Rough figures, taken from calculations and perturbed at random.

According to approximate r2SCAN+rVV10 with HSE06 band edges, the valence band step from the top layer to the bottom layer for the 2D heterostructure PtSe₂/MoS₂ (remark: this method failed a lab check: barrier for holes) equals about -0.66 eV.
The approximate HSE06 hybrid DFT functional places the binding energy of the complex for neutral pair from neutral constituents (energy cost of separating the pair) for the N-As pair (Nᵢ–As(Si)) in 4H-SiC (remark: N_i can rearrange into a lower defect) at about 1.78 eV.
For the vacancy-Mn pair (V(N)–Mn(Ga)) in GaN, the transition level ε(+/2+) measured from the VBM expected from approximate HSE06 hybrid DFT is 0.89 eV.
With the approximate r2SCAN meta-GGA functional, the three-dimensional migration energy for Ag migration by the interstitial mechanism in In2O3 (Ia-3, bixbyite, charge +1) works out to 1.0 eV.
Turning to Si in place of Al, Ga or In at the interface of In0.5Al0.5As on In0.5Ga0.5As(001) (0.72×10¹⁴ per cm²), the approximate r2SCAN meta-GGA interface segregation energy with respect to a bulk-like site in In₀.₅Ga₀.₅As amounts to 0.07 eV.
Approximate HSE06 hybrid DFT interface segregation energy with respect to a bulk-like site in Al₀.₂₅Ga₀.₇₅N for Al- or Ga-site Be at the Al₀.₂₅Ga₀.₇₅N-on-GaN(0001) interface (areal density 2.85 × 10¹⁴ cm⁻²): about -0.1 eV.
If approximate r2SCAN (Ansatz, on VASP's structure) is used for As for Si in plane 1 (site 3, with 1 Y and 4 Si as neighbours) at a contact of amorphous Y0.33Si0.67 on Si, sample 3, the resulting ΔΦ_Bn is -0.2 eV.
With exchange and correlation described by approximate r2SCAN meta-GGA, the unrelaxed work of separation for a crystalline Mo₃Ta/a-HfSiO₄ gate stack, with 4.5 interfacial O atoms per nm² (remark: a learned potential made the glass) is 1.6 J/m^2.
Approximate r2SCAN with HSE06 band edges predicts the φ_Bn for YGe on AlGaN2(0001) (remark: this method failed its lab check) to be 1.59 eV.
For a system consisting of Al- or Ga-site Mg at the Al₀.₂₅Ga₀.₇₅As-on-GaAs(001) interface (areal density 1.56 × 10¹⁴ cm⁻²), the approximate r2SCAN meta-GGA total energy with the impurity replacing Ga in the first atomic layer of GaAs minus that with it at the main interface site is about -0.02 eV.
The energy of segregation from the bulk that approximate r2SCAN (VASP, relaxed) assigns to P substituting for Si in plane 4 (site 1, 4 Si neighbors) at the a-Pt₀.₅₀Si₀.₅₀/Si interface, sample 3 is about -0.7 eV.
Approximate r2SCAN meta-GGA predicts the segregation energy from bulk Ge for Bi substituting for Ge or Si at the Ge/Si(111) heterointerface (areal density 1.95 × 10¹⁴ cm⁻²) to be about -0.19 eV.
The approximate HSE06 hybrid DFT value of the transition level ε(0/+) measured from the VBM for O replacing C (O(C)) in 3C-SiC is about 2.22 eV.
Within the approximate r2SCAN meta-GGA approximation, the activation energy of diffusion for diffusion of Ir-site In via Ir vacancies in Ir takes the value about 4.15 eV.
System: F replacing O (F(O)) in hafnon (HfSiO₄) (remark: the host may rearrange around F_O(-1)); functional: approximate HSE06 hybrid DFT; metastable transition level ε(-/0) measured from the VBM: 5.04 eV.
